{"formula": "cubic BaSrNiWO6", "sg": "F-43m, cubic", "xc": "ML-r2SCAN+U, with HSE06's ε∞", "static dielectric constant": 24.0}
{"formula": "monoclinic Mn2(OH)3Cl", "sg": "C2/m, monoclinic", "xc": "ML-r2SCAN+U and HSE06", "static dielectric constant": 7.5}
{"formula": "hexagonal nickel zinc fluoride (Ni4Zn3F14)", "sg": "P-62m, hexagonal", "xc": "ML-r2SCAN", "static dielectric constant": 6.6}
{"formula": "Sc2PbTe6", "sg": "Pnnm", "xc": "ML-r2SCAN and HSE06", "static dielectric constant": 26.4}
{"formula": "monoclinic tantalum titanium oxide (Ta2Ti11O23)", "sg": "Cc, monoclinic", "xc": "ML-r2SCAN+U and HSE06", "static dielectric constant": 25.5}
{"formula": "Mn3GeBr8", "sg": "R-3m", "xc": "ML-r2SCAN+U+rVV10 and HSE06", "static dielectric constant": 10.0}
{"formula": "monoclinic magnesium lanthanum ruthenium oxide (MgLa2RuO6)", "sg": "P21/c, monoclinic", "xc": "ML-PBEsol+U", "static dielectric constant": 23.4}
{"formula": "rhombohedral scandium iridium oxide (Sc3IrO6)", "sg": "R-3, rhombohedral", "xc": "ML-r2SCAN", "static dielectric constant": 14.5}
{"formula": "MgZnSi2P4", "sg": "I-4", "xc": "ML-r2SCAN", "static dielectric constant": 10.7}
{"formula": "monoclinic barium lead fluoride (Ba2PbF8)", "sg": "Cm, monoclinic", "xc": "ML-r2SCAN+U and HSE06", "static dielectric constant": 10.3}
{"formula": "SnCrF7", "sg": "P21/m", "xc": "ML-PBE0", "static dielectric constant": 5.88}
{"formula": "monoclinic Sr12Nb4TeAs12O3", "sg": "Cc, monoclinic", "xc": "ML-r2SCAN and r2SCAN+rVV10", "static dielectric constant": 13.6}
{"formula": "orthorhombic magnesium scandium indium sulfide (MgScInS4)", "sg": "Pnnm, orthorhombic", "xc": "ML-r2SCAN and r2SCAN+rVV10", "static dielectric constant": 14.5}
{"formula": "ZnZr3O7", "sg": "Cc", "xc": "ML-HSE06", "static dielectric constant": 24.2}
{"formula": "rhombohedral cesium barium vanadium oxide (Cs2BaV2O7)", "sg": "R-3m, rhombohedral", "xc": "ML-r2SCAN", "static dielectric constant": 9.8}
{"formula": "tetragonal Ba2RhO3F", "sg": "P4/nmm, tetragonal", "xc": "ML-PBEsol+U", "static dielectric constant": 19.4}
{"formula": "KBi(SeO4)2", "sg": "I-4", "xc": "ML-r2SCAN", "static dielectric constant": 26.4}
{"formula": "Al2V4O13", "sg": "C2/m", "xc": "ML-r2SCAN", "static dielectric constant": 31.7}
{"formula": "tetragonal potassium rubidium niobium oxide (KRbNb2O6)", "sg": "P-4, tetragonal", "xc": "ML-r2SCAN", "static dielectric constant": 60.1}
{"formula": "cubic intermetallic TiRuAl2", "sg": "F-43m, cubic", "xc": "ML-r2SCAN", "static dielectric constant": 58.2}
{"formula": "trigonal lead hafnium oxide (PbHf2O6)", "sg": "P-31m, trigonal", "xc": "ML-B3LYP", "static dielectric constant": 23.0}
{"formula": "KH2PO4", "sg": "P21/c", "xc": "ML-r2SCANh", "static dielectric constant": 5.32}
{"formula": "monoclinic beryllium tantalum oxide (BeTa2O6)", "sg": "Pm, monoclinic", "xc": "ML-HSE06", "static dielectric constant": 37.0}
{"formula": "monoclinic Li18Cr3As4N8", "sg": "Cm, monoclinic", "xc": "ML-r2SCAN", "static dielectric constant": 15.8}